Estimated by a model fitted to DFT

formula	space group	system	functional	remark	result
alpha-GaN	-	pair made of Sn replacing Ga and Ba replacing Ga	estimated HSE	shallow levels aren't counted	(+2/+1) level's depth below the conduction band minimum 2.98 eV
Si2N2O	Cmc21	S on N's site next to Sr on Si's site	ML-predicted HSE	shallow levels aren't counted	(0/-1) level's depth below the conduction band minimum 4.57 eV
hafnon (HfSiO4)	-	pair made of P replacing Hf and F replacing O	surrogate HSE	shallow levels aren't counted	(+2/0) level's depth below the conduction band minimum 3.18 eV
bixbyite In2O3	-	pair made of Mo replacing In and As replacing In	surrogate HSE	shallow levels aren't counted	(+3/+2) level's depth below the conduction band minimum 0.91 eV
2H-AlN	-	pair made of Si replacing Al and Mo replacing Al	ML-estimated HSE	shallow levels aren't counted	(+2/+1) level's depth below the conduction band minimum 2.8 eV
C	Fd-3m, cubic	pair made of Mn in an interstitial position and As on a lattice site	surrogate HSE	shallow levels aren't counted	(+2/+1) level's depth below the conduction band minimum 2.8 eV
m-ZrO2	-	pair made of Na replacing Zr and Ba replacing Zr	ML-HSE	shallow levels aren't counted	(0/-1) level's depth below the conduction band minimum 4.37 eV
HfO2	Pca21, orthorhombic	pair made of Te replacing O and Fe replacing Hf	ML-estimated HSE	shallow levels aren't counted	(+2/+1) level's depth below the conduction band minimum 4.53 eV
diamond cubic Si	-	pair made of Li in an interstitial position and Pd on a lattice site	ML-predicted HSE	shallow levels aren't counted	donor ionization energy (+1/0) 0.65 eV